Surrogate-model predictions

cubic thorium mononitride (100)/cubic rubidium hexachloroplatinate (100) junction by ML-r2SCAN+rVV10 (remark: this method failed a lab check: work of separation) => work of separation 0.7 J/m^2
P21/m HfTe3(001) on Pm-3m CsCl(110) by ML-r2SCAN+rVV10 (remark: this method failed a lab check: work of separation) => work of separation 0.3 J/m^2
Pmmn Cu3Al(021) on C2/m As2Te3(100) by ML-r2SCAN+rVV10 (remark: this method failed a lab check: work of separation) => work of separation 1.1 J/m^2
I4/m Ti5Te4(100) on P4/nmm Ba2OTe(001) by ML-r2SCAN+rVV10 (remark: this method failed a lab check: work of separation) => work of separation 0.2 J/m^2